Machine-learning estimates for known or invented materials (not simulated directly)

* TiAl(101)/Nb<sub>2</sub>O<sub>5</sub>(100): ML-r²SCAN+rVV10 with HSE06 band edges n-type Schottky barrier height 0.33 eV
* GaP3N6 (space group P21), neutral N vacancy, N-rich: ML-r²SCAN+rVV10 defect formation enthalpy ΔH<sub>f</sub> 2.99 eV